These calculated values have been blurred a little, so none is exact.

The band offset VBM(Al<sub>0.875</sub>Ga<sub>0.125</sub>As) − VBM(GaAs) obtained with approximate HSE06+SOC for the junction between Al<sub>x</sub>Ga<sub>1−x</sub>As (x = 0.875) and GaAs, pseudomorphic on AlAs(110) is about -0.60 eV.
Evaluating the ideal work of separation (unrelaxed) for single-layer GaS on a RuAl(110) electrode with approximate r2SCAN+rVV10 gives 1.3 J/m^2.
The approximate DFT (r2SCAN) data give the ΔE<sub>seg</sub> (deepest site) for Te solute in Cu at 800 K as -1.41 eV.
The table lists the approximate DFT (r2SCAN) binding energy for Ge<sub>Al</sub>′ + Ti<sub>Al</sub><sup>×</sup> -> (Ge<sub>Al</sub>–Ti<sub>Al</sub>)′ (isolated defects minus complex) for Al-site Ge next to Al-site Ti (Ge<sub>Al</sub>–Ti<sub>Al</sub>) in α-aluminum(III) oxide (R-3c) as 0.1 eV.
The approximate hybrid DFT (HSE06) value of the E(Ge site, 2nd atomic layer of Ge) − E(main interface site) for the GaAs/Ge(110) heterojunction with Zn replacing an interfacial Ge atom (1.46 x 10^14 cm^-2) is about 0.19 eV.
Estimated segregation energy E<sub>seg</sub> from the bulk for B for Si in plane 3 (site 1, with 4 Si as neighbours) at a contact of amorphous Ti0.50Si0.50 on Si, sample 5 (approximate HSE06 (Ansatz, unrelaxed)): -1.1 eV.
Modelling O-site F next to Ge-site Ga (F<sub>O</sub>–Ga<sub>Ge</sub>) in rutile germanium(IV) oxide (P4<sub>2</sub>/mnm) with approximate DFT (r2SCAN), one finds that the lowest energy found at a separation of 4.41 Å relative to the nearest-neighbor pair (charge state 0) is about 0.48 eV.
For the band offset VBM(Si<sub>0.625</sub>Ge<sub>0.375</sub>) − VBM(Ge) for the junction between Si<sub>1−x</sub>Ge<sub>x</sub> (x = 0.375) and Ge, pseudomorphic on Si<sub>0.5</sub>Ge<sub>0.5</sub>(001), the approximate HSE06+SOC value is about -0.60 eV.
Within the approximate PBE0 approximation, the binding energy for Al<sub>Ge</sub><sup>×</sup> + P<sub>Ge</sub><sup>•</sup> -> (Al<sub>Ge</sub>–P<sub>Ge</sub>)<sup>•</sup> (isolated defects minus complex) for Ge-site Al next to Ge-site P (Al<sub>Ge</sub>–P<sub>Ge</sub>) in quartz-type germanium(IV) oxide takes the value 0.17 eV.
Checked the approximate DFT (r2SCAN) binding energy for C<sub>B</sub><sup>•</sup> + H<sub>i</sub><sup>•</sup> -> (C<sub>B</sub>–H<sub>i</sub>)<sup>••</sup> (isolated defects minus complex) for B-site C next to the H interstitial (C<sub>B</sub>–H<sub>i</sub>) in zinc blende boron nitride and got -0.61 eV.
[approximate hybrid DFT (HSE06)] The binding energy for neutral pair from neutral constituents (isolated defects minus complex) for Al-site Ca next to O-site Cl (Ca<sub>Al</sub>–Cl<sub>O</sub>) in sapphire (aluminum(III) oxide) is about 7.69 eV.
Approximate HSE06+SOC puts the band offset CBM(ZnSe<sub>0.6875</sub>Te<sub>0.3125</sub>) − CBM(Zn<sub>0.125</sub>Cd<sub>0.875</sub>S) for the junction between Zn<sub>x</sub>Cd<sub>1−x</sub>S (x = 0.125) and ZnSe<sub>1−x</sub>Te<sub>x</sub> (x = 0.3125), pseudomorphic on CdS(001) at about 0.5 eV.
The approximate hybrid DFT (HSE06) result for the binding energy for neutral pair from neutral constituents (isolated defects minus complex) of Ti on Al's site next to Zr on Al's site in alpha-Al2O3 (R-3c) is about 0.99 eV.
